Estimates from a network trained on simulations for known or invented materials (not first-principles results).

We ran ML-HSE06 + spin-orbit coupling on AlP0.4375Sb0.5625/Al0.25Ga0.75As on InP(001) (remark: this method failed a lab check) and found that its conduction-band offset (Al0.25Ga0.75As minus AlP0.4375Sb0.5625) is -0.25 eV. We ran ML-HSE06 + spin-orbit coupling on the AlPSb (Sb fraction 0.25)/Si heterojunction, (001) orientation, at the in-plane lattice constant of Ge (remark: this method failed a lab check) and found that its conduction-band offset (Si minus AlP0.75Sb0.25) is -0.50 eV. When the Al0.0625Ga0.9375As0.4375Sb0.5625/InGaAs (In fraction 0.5) heterojunction, (001) orientation, at the in-plane lattice constant of In0.43Ga0.57As is calculated with ML-HSE06 + spin-orbit coupling (remark: this method failed a lab check), the conduction-band offset (In0.5Ga0.5As minus Al0.0625Ga0.9375As0.4375Sb0.5625) is -0.55 eV. We ran ML-HSE06 + spin-orbit coupling on the CdTe/InAsP (P fraction 0.875) heterojunction, (001) orientation, at the in-plane lattice constant of ZnTe (remark: this method failed a lab check) and found that its conduction-band offset (InAs0.125P0.875 minus CdTe) is -0.61 eV. When the In0.5Ga0.5As0.4375P0.5625/Zn0.75Cd0.25S0.8125Te0.1875 heterojunction, (001) orientation, at the in-plane lattice constant of GaAs is calculated with ML-HSE06 + spin-orbit coupling (remark: this method failed a lab check), the conduction-band offset (Zn0.75Cd0.25S0.8125Te0.1875 minus In0.5Ga0.5As0.4375P0.5625) is 0.09 eV. When the AlGaSb (Al fraction 0.875)/InAs heterojunction, (110) orientation, at the in-plane lattice constant of MgSe is calculated with ML-HSE06 + spin-orbit coupling (remark: this method failed a lab check), the conduction-band offset (InAs minus Al0.875Ga0.125Sb) is -0.93 eV. When the Hg0.3125Zn0.5Mg0.1875Se/CdSe heterojunction, (001) orientation, at the in-plane lattice constant of ZnS0.0625Te0.9375 is calculated with ML-HSE06 + spin-orbit coupling (remark: this method failed a lab check), the conduction-band offset (CdSe minus Hg0.3125Zn0.5Mg0.1875Se) is -0.06 eV. We ran ML-HSE06 + spin-orbit coupling on the InAlAs (In fraction 0.6875)/AlAsSb (Sb fraction 0.875) heterojunction, (001) orientation, at the in-plane lattice constant of In0.6875Al0.3125As (remark: this method failed a lab check) and found that its conduction-band offset (AlAs0.125Sb0.875 minus In0.6875Al0.3125As) is 0.78 eV. We ran ML-HSE06 + spin-orbit coupling on the In0.5625Al0.25Ga0.1875As/AlP heterojunction, (110) orientation, at the in-plane lattice constant of GaAs (remark: this method failed a lab check) and found that its conduction-band offset (AlP minus In0.5625Al0.25Ga0.1875As) is -0.02 eV. When the CdSTe (Te fraction 0.25)/In0.125Ga0.875As0.125Sb0.875 heterojunction, (001) orientation, at the in-plane lattice constant of InP is calculated with ML-HSE06 + spin-orbit coupling (remark: this method failed a lab check), the conduction-band offset (In0.125Ga0.875As0.125Sb0.875 minus CdS0.75Te0.25) is 0.56 eV. We ran ML-HSE06 + spin-orbit coupling on the In0.6875Al0.125Ga0.1875As0.875Sb0.125/ZnTe heterojunction, (001) orientation, at the in-plane lattice constant of In0.6875Al0.3125As (remark: this method failed a lab check) and found that its conduction-band offset (ZnTe minus In0.6875Al0.125Ga0.1875As0.875Sb0.125) is 1.34 eV. When the GaSb/In0.4375Al0.5Ga0.0625As0.1875Sb0.8125 heterojunction, (001) orientation, at the in-plane lattice constant of InP is calculated with ML-HSE06 + spin-orbit coupling (remark: this method failed a lab check), the conduction-band offset (In0.4375Al0.5Ga0.0625As0.1875Sb0.8125 minus GaSb) is -0.05 eV. When the InAlAs (In fraction 0.25)/InGaP (In fraction 0.625) heterojunction, (001) orientation, at the in-plane lattice constant of GaAs is calculated with ML-HSE06 + spin-orbit coupling (remark: this method failed a lab check), the conduction-band offset (In0.625Ga0.375P minus In0.25Al0.75As) is -0.18 eV. When the SiGe (Ge fraction 0.875)/Ge heterojunction, (110) orientation, at the in-plane lattice constant of GaAs is calculated with ML-HSE06 + spin-orbit coupling (remark: this method failed a lab check), the conduction-band offset (Ge minus Si0.125Ge0.875) is 0.01 eV. When GaP0.6875Sb0.3125/GaSb on InP(001) is calculated with ML-HSE06 + spin-orbit coupling (remark: this method failed a lab check), the conduction-band offset (GaSb minus GaP0.6875Sb0.3125) is 0.33 eV. When the InGaAs (In fraction 0.5)/In0.3125Al0.6875As0.375Sb0.625 heterojunction, (001) orientation, at the in-plane lattice constant of InP is calculated with ML-HSE06 + spin-orbit coupling (remark: this method failed a lab check), the conduction-band offset (In0.3125Al0.6875As0.375Sb0.625 minus In0.5Ga0.5As) is 0.96 eV. When the In0.4375Ga0.5625As0.75P0.25/AlP heterojunction, (110) orientation, at the in-plane lattice constant of GaAs is calculated with ML-HSE06 + spin-orbit coupling (remark: this method failed a lab check), the conduction-band offset (AlP minus In0.4375Ga0.5625As0.75P0.25) is -0.03 eV. When AlAs0.5Sb0.5/Al0.3125Ga0.6875As0.875P0.125 on GaP0.1875Sb0.8125(001) is calculated with ML-HSE06 + spin-orbit coupling (remark: this method failed a lab check), the conduction-band offset (Al0.3125Ga0.6875As0.875P0.125 minus AlAs0.5Sb0.5) is -0.43 eV. When In0.5625Al0.4375As/In0.25Al0.75P on GaAs(001) is calculated with ML-HSE06 + spin-orbit coupling (remark: this method failed a lab check), the conduction-band offset (In0.25Al0.75P minus In0.5625Al0.4375As) is -0.10 eV. When Al0.6875Ga0.3125As/AlAs0.875Sb0.125 on GaAs(001) is calculated with ML-HSE06 + spin-orbit coupling (remark: this method failed a lab check), the conduction-band offset (AlAs0.875Sb0.125 minus Al0.6875Ga0.3125As) is -0.22 eV. We ran ML-HSE06 + spin-orbit coupling on the SiGe (Ge fraction 0.71875)/ZnS0.3125Se0.5625Te0.125 heterojunction, (110) orientation, at the in-plane lattice constant of Ge (remark: this method failed a lab check) and found that its conduction-band offset (ZnS0.3125Se0.5625Te0.125 minus Si0.28125Ge0.71875) is 0.04 eV. When the GeSn (Sn fraction 0.09375)/HgZnS (Hg fraction 0.5) heterojunction, (110) orientation, at the in-plane lattice constant of Si is calculated with ML-HSE06 + spin-orbit coupling (remark: this method failed a lab check), the conduction-band offset (Hg0.5Zn0.5S minus Ge0.90625Sn0.09375) is -0.28 eV. We ran ML-HSE06 + spin-orbit coupling on In0.625Al0.375As0.5625P0.4375/Zn0.625Cd0.375Se on InP(110) (remark: this method failed a lab check) and found that its conduction-band offset (Zn0.625Cd0.375Se minus In0.625Al0.375As0.5625P0.4375) is -0.28 eV. When the HgMgTe (Hg fraction 0.5625)/CdS0.1875Se0.0625Te0.75 heterojunction, (001) orientation, at the in-plane lattice constant of CdTe is calculated with ML-HSE06 + spin-orbit coupling (remark: this method failed a lab check), the conduction-band offset (CdS0.1875Se0.0625Te0.75 minus Hg0.5625Mg0.4375Te) is 0.03 eV.